Estimates from a network trained on simulations for real and hypothetical materials:

According to ML-r2SCAN, quasi-harmonic to first order, monoclinic FMgO5SbSr2 [Pc] has a direction-averaged linear expansion coefficient αL(300 K) computed with the r2SCAN functional of 11.1 ppm/°C.
At the ML-r²SCAN level, rhombohedral EuSe2Th [R-3m] shows an electrical resistivity at 300 K of 34.5 μΩ-cm.
At the ML-r2SCAN+rVV10 level, triclinic Be6OS4Te [P1] shows a shear elastic modulus of 66 GPa.
At the ML-r²SCAN level, hexagonal Al3CuMg3Ru2 [P-62m] shows a bulk modulus K of 113 GPa.
At the ML-r2SCAN+rVV10 with HSE06 band edges level, hexagonal Co(0001)/orthorhombic Ag2SiO3(010) (remark: this method failed a lab check) shows a barrier height ΦBn of 0.51 eV.
According to ML-r2SCAN+rVV10, a cubic RuS2(100)/HfO2(001) [Pbca] junction (remark: this method failed a lab check) has a work of separation W_sep of 1.40 J/m².
At the ML-r²SCAN level, a trigonal Fe9Te2(0001) slab [P-31m] shows a surface energy of 0.13 J/m².
At the ML-HSE06 with spin–orbit coupling level, an In0.25Ga0.75As0.125P0.875/InGaAs (25% In) heterostructure, strained to AlAs0.9375Sb0.0625 (001) (remark: this method failed a lab check) shows a conduction band offset ΔEc (positive if lower in the first layer) of -0.48 eV.